| crystal | symmetry | system | theory | remark | result |
|---|---|---|---|---|---|
| Na₂RuOsO₆ | P2₁/c | - | ML-DFT-HSE06 | - | estimated band gap 0.10 eV |
| film of Al₀.₅Hf₀.₅O₁.₀₇N₀.₄₆ on 4H-SiC | - | - | ML-r2SCAN with hybrid band edges | a learned potential made the glass; this method failed a lab check | ΔE_c (barrier for electrons) 0.49 eV |
| NaLi3Fe(N2O4)3 | C2/c | - | ML-r2SCAN+U | without LO-TO splitting | highest Γ-point phonon frequency 1490 cm-1 |
| ZrAl₂ | I4₁/amd | - | ML-BEEF-vdW | - | estimated band gap 0.00 eV |
| Fm-3m Li2S(111) on Fd-3m Ge(100) | - | - | ML-r2SCAN+rVV10 | this method failed a lab check | ideal work of separation (W_sep) 0.46 J/m2 |
| Li8Ti4In2CuF22 | Imm2 | - | ML-r2SCAN+U | - | hole mass 19.0 m_0 |
| Mo3Ta on amorphous HfO2 | - | - | ML-DFT-r2SCAN | a learned potential made the glass | unrelaxed work of adhesion 2.88 J/m2 |
| cubic BaSnO₃(100)/orthorhombic MgSiN₂(100) junction | - | - | ML-r2SCAN+rVV10 with HSE06 band edges | - | valence band discontinuity ΔE_v (positive if higher in BaSnO₃) -1.41 eV |
| amorphous Sn65Ge4S23Se8 | - | - | ML-r2SCAN+rVV10 | a learned potential made the glass | gravimetric density 5.35 g cm⁻³ |
| AlAs0.4375P0.5625/AlAs0.5625P0.4375 on GaAs(001) | - | - | ML-HSE06 + SOC | this method failed a lab check | conduction band discontinuity ΔE_c (positive if higher in AlAs₀.₅₆₂₅P₀.₄₃₇₅) 0.05 eV |
| Cr₂S₃(101̄) surface | P1̄ | - | ML-r2SCAN+rVV10 | - | specific surface energy 0.79 J/m2 |
| HfN(100)–single-layer WS₂ interface | - | - | ML-r2SCAN+rVV10 | - | rigid work of separation 1.25 J/m2 |
| Sr4Am2TaNbO12 | P-1 | - | ML-DFT-r2SCAN | - | estimated band gap 0.35 eV |
| β-Ga₂O₃/β-(Al₀.₇₅Ga₀.₂₅)₂O₃ interface grown on β-Al₁.₅In₀.₅O₃(2̄01) | - | - | an ML model of a dielectric-dependent hybrid + SOC | this method failed a lab check | valence band discontinuity ΔE_v (positive if higher in β-Ga₂O₃) 0.36 eV |
| Sc₆Nb₃C₈ | P3̄1m | - | ML-DFT-r2SCAN | - | estimated band gap 0.00 eV |
| Bi(0001) on SrMoO₄(112) (scheelite type) | - | - | ML-r2SCAN+rVV10 with HSE06 band edges | - | n-type barrier height 1.12 eV |
| Y5Bi2Sb2 | Cmce | - | ML-r2SCAN+rVV10, quasi-harmonic to first order | - | r2SCAN-calculated average linear thermal expansivity at T = 300 K 12.2 ppm/K |
| Sc | P63/mmc | dilute Ge solute | ML-DFT-r2SCAN | - | heat of solution with respect to the pure elemental solute -1.61 eV |
| C₈H₁₈N₂O₉ | P2/c | - | ML-DFT-HSE06 | without LO-TO splitting | highest Γ-point phonon frequency 3468 cm-1 |
| Ac₂BInO₆ | P2₁/c | - | ML-DFT-r2SCAN | - | hole mass 2.07 m_0 |
| NbY/HfO₂ gate stack | - | - | ML-DFT-r2SCAN | a learned potential made the glass | unrelaxed work of adhesion 3.54 J/m2 |
| Ni(111) on WC-ended W2C(110) (ζ-Fe2N structure) | - | - | ML-r2SCAN+rVV10 | this method failed a lab check | separation work 4.41 J/m2 |
| amorphous B–Si–Ti–Ba–O (22.4 at.% B, 8.7 at.% Si, 4.2 at.% Ti, 2.7 at.% Ba and 62 at.% O) | - | - | ML-r2SCAN with HSE06's shift | a learned potential made the glass; this method failed a lab check | estimated Tauc band gap 4.78 eV |
| Hf₁₃Sc₃Zn₂₄IrPt₃ | P31m | - | ML-DFT-r2SCAN | - | K_0 125 GPa |